Machine-learning estimates, not calculations

cubic TbHg (110)/orthorhombic FeB (110); ML-predicted r2SCAN+rVV10; work of separation 2.96 J/m²
cubic CrN (100)/orthorhombic BiInO3 (010); ML-predicted r2SCAN+rVV10; work of separation 1.57 J/m²
cubic Au (110)/tetragonal FePt (001); ML-predicted r2SCAN+rVV10; work of separation 3.6 J/m²
hexagonal YbSi2 (11-20)/hexagonal YSi2 (11-20); ML-predicted r2SCAN+rVV10; work of separation 1.38 J/m²
tetragonal Gd2BiO2 (001)/rhombohedral NaRhO2 (10-14); ML-predicted r2SCAN+rVV10 (remark: this method failed a lab check: work of separation); work of separation 2.75 J/m²
P-62m Pd2Si(10-10) on Fm-3m NaI(110); ML-predicted r2SCAN+rVV10 (remark: this method failed a lab check: work of separation); work of separation 0.71 J/m²
cubic Ir (111)/cubic LiCl (100); ML-predicted r2SCAN+rVV10 (remark: this method failed a lab check: work of separation); work of separation 0.49 J/m²
hexagonal NiSb (10-10)/monoclinic ZnAs2 (100); ML-predicted r2SCAN+rVV10 (remark: this method failed a lab check: work of separation); work of separation 0.65 J/m²
P-1 HfZrO4(001) [baddeleyite (001)] on Pna21 MgSiN2(010); ML-predicted r2SCAN+rVV10; work of separation 3.21 J/m²
cubic Ag (111)/cubic Fe3Al (111); ML-predicted r2SCAN+rVV10; work of separation 2.53 J/m²
trigonal AgScSe2 (10-10)/orthorhombic Sc2Se3 (001); ML-predicted r2SCAN+rVV10; work of separation 0.42 J/m²
hexagonal BaAg5 (10-10)/cubic GaAs (100); ML-predicted r2SCAN+rVV10 (remark: this method failed a lab check: work of separation); work of separation 1.49 J/m²